Estimates for ideal, clean interfaces

Task: estimate the ML-r2SCAN+rVV10 result for cubic ScNi<sub>2</sub> (110) on an orthorhombic Cr<sub>3</sub>C<sub>2</sub> (100) substrate.
Answer: separation work 4.32 J/m²

Q: What does ML-r2SCAN+rVV10 give for cubic Cu (111) on a tetragonal Nb<sub>5</sub>Te<sub>4</sub> (110) substrate?
A: The separation work is 1.51 J/m².